{"formula": "Tl2Mg11Cd4Te16", "sg": "Cm, #8", "xc": "ML-HSEsol", "predicted energy gap [eV]": 2.14}
{"formula": "interface of Al0.125Ga0.875As0.625Sb0.375 with Al0.25Ga0.75As0.6875Sb0.3125 (substrate: InP(001))", "xc": "ML-HSE06+SOC", "remark": "this method failed a lab check", "hole barrier from the first layer into the second layer [eV]": 0.09}